In place of calculations or measurements, all entries below give a machine-learned model's estimate of what the named method would yield. Some random noise has been added.

With the surrogate r²SCAN+rVV10 functional, the film-substrate work of separation (including relaxation, with the impurity remaining on the surface where it is more stable) for lead(001) deposited over 1.20 ML of Cl on dimolybdenum carbide (101) (remark: this method has passed no lab check, and failed one on pairs that react) works out to 0.4 J/m².
At the surrogate HSE06 level, the binding energy (positive if they attract) (between neutral defects) for a Nb interstitial complexed with a Bi-on-O substitution in monoclinic gallium oxide is about 1.7 eV.
System: a nitrogen–cobalt defect pair (N_Ge–Co_i) in zincblende SiGe (an ordered alloy); functional: surrogate HSE06; E_b (neutral defects, positive means attraction): 2.3 eV.
Next is an interstitial Ti atom sitting between the TiGa₃ film and the silicon(001) surface (remark: an idealized interface), where surrogate r2SCAN puts the interface segregation energy (lowest-energy interface site minus semiconductor bulk site) at -2.62 eV.
With exchange and correlation described by surrogate HSE06, the binding energy (positive if they attract) (between neutral defects) for a substitutional Br impurity at the S site neighboring a substitutional Hf impurity at the Zn site in cubic ZnS is -0.06 eV.
For the Sc$_\text{Y}$-Au$_\text{i}$ associate in cubic yttrium oxide, surrogate HSE06 gives the pairing energy for neutral defects (isolated defects minus complex) as 0.9 eV.
Our surrogate r2SCAN estimate of the bulk-to-interface segregation energy for the Al interstitial at the interface of YGa (relaxed from COD 2310244) on silicon(111) (remark: an idealized interface) is about -3.51 eV.
In surrogate HSE06, the binding energy (positive if they attract) (between neutral defects) associated with a vacancy of Ge next to La on Si's site in zinc-blende SiGe (F-43m, an ordered alloy) is 3.26 eV.
With exchange and correlation described by surrogate r2SCAN, the segregation energy for the F interstitial at the boundary between germanium(001) and a film of a-Al₂Si₂O₇ (remark: an idealized interface; a learned potential made the glass) is about -1.5 eV.
The entry for lithium gallate (010) coated with nickel(001), with 5.6 atoms/nm² of H at the boundary (remark: not checked against measurements) records the surrogate r2SCAN relaxed work of separation (impurity left on the energetically preferred surface) as about 1.26 J/m².
If surrogate HSE06 is used for a platinum interstitial defect adjacent to cadmium on a lattice site (Pt_i–Cd_Si) in silicon-I, the resulting Eb for neutral defects (isolated defects minus complex) is 1.68 eV.
The surrogate r2SCAN result for the relaxed work of separation (cost per unit area of detaching the film, with the impurity on the more favourable face) of a layer of aluminum(001) on a substrate of C49-structured titanium disilicide (001) with 3.2 atoms/nm² of B sandwiched between them (remark: not checked against measurements) is 1.9 J/m².
System: Ruᵢ-Pd_Al in B3 aluminum arsenide; functional: surrogate HSE06; E_bind (neutral pair from neutral constituents, positive = bound): 1.37 eV.
For a C–Si defect pair (C_O–Si_O) in rhombohedral AlLaO3, surrogate HSE06 gives the pairing energy (energy released on pairing) for neutral defects as 2.5 eV.
